amorphous S-Ge-Se-Sb-Ta (19 at.% Ge, 11 at.% Se, 6 at.% Sb and 3 at.% Ta, balance S) was studied in ML-r²SCAN+D3 (remark: a learned potential made the glass), where its estimated electronic gap not counting tail states equals 2.12 eV.